# Values estimated by a neural network for real and hypothetical materials

GdPb3(111) in Pm-3m
functional: ML-RPBE
adsorption energy of N by RPBE: 0.55 eV

AgMg(110) coating on lanthanum hexaboride (111) (calcium hexaboride structure)
functional: ML-r2SCAN+rVV10
remark: this method failed a lab check
work of separation: 1.37 J/m²

ruthenium(0001) contact to 1L MoSSe (Se side down)
functional: ML-r2SCAN+rVV10
unrelaxed work of separation: 1.45 J/m²

W-Al-Pb glass (21 at.% Al and 10 at.% Pb, balance W)
functional: ML-r²SCAN
remark: a learned potential made the glass
formation energy: 0.39 eV/atom

aluminum(001) coating on diplatinum silicide (112) (ThH2 structure)
functional: ML-r2SCAN+rVV10
remark: this method failed a lab check
work of separation: 3.00 J/m²

HfMoAg4(111) in F-43m
functional: ML-RPBE
adsorption energy of S by RPBE: -2.20 eV

cubic MgPd(110)/hexagonal aluminum nitride (0001)A stack
functional: ML-r2SCAN+rVV10 with HSE06 band edges
remark: this method failed a lab check
electron barrier: 2.93 eV

B10F12 in I41/a
functional: ML-r²SCAN
hole mass: 7.1 m_e

Mg3Ir on amorphous HfO2 with 7 O/nm² between them
functional: ML-r²SCAN
remark: a learned potential made the glass; this method failed a lab check
effective work function: 3.61 eV

Se-Te-Al-Ge glass (19 at.% Te, 17 at.% Al and 17 at.% Ge, balance Se)
functional: ML-r2SCAN with HSE06's shift
remark: a learned potential made the glass; this method failed a lab check
predicted Tauc gap: 1.20 eV

AgMg2AlTe4(001) in I-42m, from the bulk band edges
functional: ML-HSE06
ionization potential: 6.94 eV

ruthenium metal in P6_3/mmc, dilute solid solution of barium
functional: ML-r²SCAN
heat of solution from its element: 6.11 eV

ScGa3N4 in Cm, interstitial Cu
functional: an ML model of the study of a defect (r2SCAN, against HSE06's band edges)
remark: further charges may be stable
defect's formation energy in mid-gap, under the growth that favours it: 2.71 eV

VAu2/SiGe(110) metal-semiconductor junction
functional: ML-r2SCAN with HSE06 band edges
remark: this method failed a lab check
electron barrier: 0.79 eV

La2Pd5Si3(150) in Cmc2_1
functional: ML-r²SCAN
work function: 3.49 eV

ordered Zr3.5Ti0.5NbAlO12 in P2_1
functional: ML-HSE06
predicted band gap: 4.57 eV